# ML estimates for materials that may not exist (not first-principles results)

Calculations on AgZnBSe$_{3}$ (space group I$\bar{4}$) with ML-r²SCAN + spin-orbit coupling yield a spin-orbit-induced spin splitting in the valence band of 34.93 meV. Calculations on Fr$_{2}$Cs$_{5}$KY$_{2}$Cl$_{18}$ (space group P2$_{1}$/c) with ML-r²SCAN + spin-orbit coupling yield a spin-orbit-induced spin splitting in the valence band of 0.00 meV. Calculations on Na6MoN4 (space group P63mc) with ML-r²SCAN + spin-orbit coupling yield a spin-orbit-induced spin splitting in the valence band of 0.00 meV. Calculations on Ba2SrCa6H18 (space group P42/mcm) with ML-r²SCAN + spin-orbit coupling yield a spin-orbit-induced spin splitting in the valence band of 0.00 meV. With ML-r²SCAN + spin-orbit coupling, we obtain for LaAgSnSe3 (space group Cmcm) a spin-orbit-induced spin splitting in the valence band of 0.00 meV. Calculations on LaTiAsO$_{6}$ (space group P$\bar{3}$1c) with ML-r²SCAN + spin-orbit coupling yield a spin-orbit-induced spin splitting in the valence band of 0.00 meV. With ML-r²SCAN + spin-orbit coupling, we obtain for DyBr3 (space group Pnma) a spin-orbit-induced spin splitting in the valence band of 0.00 meV. With ML-r²SCAN + spin-orbit coupling, we obtain for Na5Hf2Cl13 (space group C2/m) a spin-orbit-induced spin splitting in the valence band of 0.00 meV. Calculations on C30H28S2 (space group P-1) with ML-r²SCAN + spin-orbit coupling yield a spin-orbit-induced spin splitting in the valence band of 0.00 meV. Calculations on C$_{11}$H$_{13}$N$_{2}$O$_{2}$AsS (space group P$\bar{1}$) with ML-r²SCAN + spin-orbit coupling yield a spin-orbit-induced spin splitting in the valence band of 0.00 meV. Calculations on RbIBr (space group I4/mmm) with ML-r²SCAN + spin-orbit coupling yield a spin-orbit-induced spin splitting in the valence band of 0.00 meV. Calculations on C$_{14}$H$_{18}$N$_{2}$OS (space group P$\bar{1}$) with ML-r²SCAN + spin-orbit coupling yield a spin-orbit-induced spin splitting in the valence band of 0.00 meV. With ML-r²SCAN + spin-orbit coupling, we obtain for Zn$_{3}$CdSn$_{4}$N$_{8}$ (space group I$\bar{4}$2d) a spin-orbit-induced spin splitting in the valence band of 0.03 meV. Calculations on Ba$_{3}$MgTa$_{2}$O$_{9}$ (space group Fmmm) with ML-r²SCAN + spin-orbit coupling yield a spin-orbit-induced spin splitting in the valence band of 0.00 meV. With ML-r²SCAN + spin-orbit coupling, we obtain for Cs2Na2SeO (space group P4mm) a spin-orbit-induced spin splitting in the valence band of 0.02 meV. Calculations on GaB18P2H9F6 (space group P21/c) with ML-r²SCAN + spin-orbit coupling yield a spin-orbit-induced spin splitting in the valence band of 0.00 meV. With ML-r²SCAN + spin-orbit coupling, we obtain for GaSbSe$_{3}$S (space group P1) a spin-orbit-induced spin splitting in the valence band of 23.62 meV. Calculations on B$_{18}$H$_{21}$N (space group P$\bar{1}$) with ML-r²SCAN + spin-orbit coupling yield a spin-orbit-induced spin splitting in the valence band of 0.00 meV. With ML-r²SCAN + spin-orbit coupling, we obtain for SrScRhS$_{4}$ (space group P2$_{1}$/m) a spin-orbit-induced spin splitting in the valence band of 0.00 meV. Calculations on BaSrAg$_{2}$TeSeF$_{2}$ (space group P2$_{1}$/c) with ML-r²SCAN + spin-orbit coupling yield a spin-orbit-induced spin splitting in the valence band of 0.00 meV. With ML-r²SCAN + spin-orbit coupling, we obtain for Ca3As2 (space group R-3c) a spin-orbit-induced spin splitting in the valence band of 0.00 meV. With ML-r²SCAN + spin-orbit coupling, we obtain for Cs3TmSb2O6 (space group P-3m1) a spin-orbit-induced spin splitting in the valence band of 0.00 meV. Calculations on GeSbSi (space group Pm) with ML-r²SCAN + spin-orbit coupling yield a spin-orbit-induced spin splitting in the valence band of 8.20 meV. With ML-r²SCAN + spin-orbit coupling, we obtain for SrInAgTe$_{2}$S (space group Cmcm) a spin-orbit-induced spin splitting in the valence band of 0.00 meV.